Estimated by a model fitted to DFT

## CrB-type TaB(001)/body-centered cubic W(110)
ML-predicted r2SCAN+rVV10 results
work of separation: 5.5 J/m²

## tetragonal TiSb₂(101)/tetragonal Ca₄As₂O(001)
ML-predicted r2SCAN+rVV10 results
remark: this method failed a lab check: work of separation
work of separation: 0.9 J/m²

## trigonal IrGe₄(10-11)/3R-CuCrO₂(11-20)
ML-predicted r2SCAN+rVV10 results
remark: this method failed a lab check: work of separation
work of separation: 1.4 J/m²

## D03-ordered Fe₃Al(100)/full-Heusler Co₂MnAl(111)
ML-predicted r2SCAN+rVV10 results
work of separation: 5.2 J/m²

## Cmcm ScGe2(021) on Pm-3m SrTiO3(110)
ML-predicted r2SCAN+rVV10 results
remark: this method failed a lab check: work of separation
work of separation: 1.3 J/m²

## C2/c BiO2(100) on P-4m2 InGaP2(112) [zincblende (110)]
ML-predicted r2SCAN+rVV10 results
work of separation: 0.7 J/m²

## tetragonal Zr₃GeO₈(001)/cubic MgTe₂(100)
ML-predicted r2SCAN+rVV10 results
work of separation: 0.8 J/m²

## Pd(001)/Y-terminated YB₂(0001) interface
ML-predicted r2SCAN+rVV10 results
remark: this method has passed no lab check, and failed one on pairs that react
work of separation: 4.6 J/m²

## P4/mmm BaNb4O6(001) on I4/mmm CaO2(001)
ML-predicted r2SCAN+rVV10 results
remark: this method failed a lab check: work of separation
work of separation: 1.6 J/m²

## Fm-3m AcH2(110) on P213 RhSi(110)
ML-predicted r2SCAN+rVV10 results
work of separation: 1.8 J/m²

## Pnma Pd3B(001) on Cmce CoGe2(201)
ML-predicted r2SCAN+rVV10 results
work of separation: 2.8 J/m²

## P63/mmc LiO(10-10) on P-3m1 BaMg2As2(0001)
ML-predicted r2SCAN+rVV10 results
work of separation: 0.8 J/m²

## Pca21 CoAsS(010) on P4/nmm LaSF(001)
ML-predicted r2SCAN+rVV10 results
work of separation: 1.4 J/m²

## TiSi₂(021) (Cmcm)/cubic Laves phase LuIr₂(110)
ML-predicted r2SCAN+rVV10 results
work of separation: 4.6 J/m²

## P4/mmm CuAu(101) on Fm-3m Au(111)
ML-predicted r2SCAN+rVV10 results
work of separation: 2.5 J/m²

## Im-3m Fe(100) on Pnma LaLuO3(001)
ML-predicted r2SCAN+rVV10 results
remark: this method failed a lab check: work of separation
work of separation: 1.6 J/m²

## cubic YZn(100)/antifluorite K₂S(110)
ML-predicted r2SCAN+rVV10 results
remark: this method failed a lab check: work of separation
work of separation: 0.9 J/m²

## tetragonal Cr₅B₃(112)/body-centered cubic K(111)
ML-predicted r2SCAN+rVV10 results
work of separation: 1.5 J/m²

## rhombohedral Pt₃Te₄(0001)/orthorhombic PtSi(100)
ML-predicted r2SCAN+rVV10 results
work of separation: 1.1 J/m²

## CrB-type TaB(111)/cubic CoAl(100)
ML-predicted r2SCAN+rVV10 results
work of separation: 6.2 J/m²

## body-centered cubic W(100)/orthorhombic YF₃(010)
ML-predicted r2SCAN+rVV10 results
remark: this method failed a lab check: work of separation
work of separation: 0.9 J/m²

## tetragonal MoO₂(101)/orthorhombic SiSe₂(100)
ML-predicted r2SCAN+rVV10 results
remark: this method failed a lab check: work of separation
work of separation: 0.4 J/m²

## cubic ScPt(111)/rhombohedral Pt₃Te₄(0001)
ML-predicted r2SCAN+rVV10 results
work of separation: 1.6 J/m²

## orthorhombic CaAg(010)/hexagonal Ti₂GaC(0001)
ML-predicted r2SCAN+rVV10 results
work of separation: 2.1 J/m²

## monoclinic TaSb₂(001)/monoclinic MgGeO₃(110)
ML-predicted r2SCAN+rVV10 results
remark: this method failed a lab check: work of separation
work of separation: 1.3 J/m²

## t-HfO₂(001)/cubic AlP(100)
ML-predicted r2SCAN+rVV10 results
work of separation: 1.1 J/m²

## orthorhombic BaPd(010)/zircon-type ZrSiO₄(110)
ML-predicted r2SCAN+rVV10 results
remark: this method failed a lab check: work of separation
work of separation: 0.7 J/m²

## Tl(0001)/LaInO₃(100) interface
ML-predicted r2SCAN+rVV10 results
remark: this method failed a lab check: a work of adhesion's change between two substrates
work of separation: 0.8 J/m²

## rhombohedral PdCoO₂(0001)/cubic HfRu(100)
ML-predicted r2SCAN+rVV10 results
work of separation: 6.6 J/m²

## P63/mcm Zr5Si3(10-10) on I4/mcm Cr5B3(101)
ML-predicted r2SCAN+rVV10 results
work of separation: 4.6 J/m²

## cubic ScS(100)/rhombohedral LaAlO₃(01-12)
ML-predicted r2SCAN+rVV10 results
remark: this method failed a lab check: work of separation
work of separation: 1.6 J/m²

## hexagonal Hf₅Ge₃(10-11)/cubic YPt₃(110)
ML-predicted r2SCAN+rVV10 results
work of separation: 4.8 J/m²